Compound; Method; Remark; V_t shift [V]
SiO2/HfO2 (amorphous, oxide dipole layer with P/Be = 75/25); ML-r2SCAN meta-GGA; "a learned potential made the glass; this method failed a lab check; the HfO2 is largely crystalline"; -0.312
a-SiO2/a-HfO2 (Ag oxide layer, 3.6×10¹⁴ cations cm⁻²); ML-r2SCAN meta-GGA; "a learned potential made the glass; this method failed a lab check; the HfO2 is largely crystalline"; -0.945
SiO2/HfO2 (amorphous, oxide dipole layer with La/Ti = 50/50); ML-r2SCAN meta-GGA; "a learned potential made the glass; this method failed a lab check; the HfO2 is largely crystalline"; -0.355
amorphous SiO2/HfO2 with a dipole layer of U oxide; ML-r2SCAN meta-GGA; "a learned potential made the glass; this method failed a lab check; the HfO2 is largely crystalline"; -0.257